Surrogate-model predictions.

Formula & Theory & Remark & Result \\
\hline
MgTe₀.₆₂₅S₀.₃₇₅/Ga₀.₈₁₂₅Al₀.₁₈₇₅Sb interface (substrate: ZnTe(001)) & ML-HSE06+SOC & this method failed a lab check & E_c(Al₀.₁₈₇₅Ga₀.₈₁₂₅Sb) - E_c(MgS₀.₃₇₅Te₀.₆₂₅) -0.34 eV \\
In₀.₇₅Al₀.₁₈₇₅Ga₀.₀₆₂₅As₀.₇₅Sb₀.₂₅/MgS₀.₂₅Se₀.₅₆₂₅Te₀.₁₈₇₅ interface (substrate: InP(001)) & ML-HSE06+SOC & this method failed a lab check & E_c(MgS₀.₂₅Se₀.₅₆₂₅Te₀.₁₈₇₅) - E_c(In₀.₇₅Al₀.₁₈₇₅Ga₀.₀₆₂₅As₀.₇₅Sb₀.₂₅) 0.86 eV \\